compound; functional; remark; ideal work of separation [J/m2]
film of cubic xenon(110) on cubic scandium antimonide (100); ML-r2SCAN+rVV10; this method failed a lab check; 0.17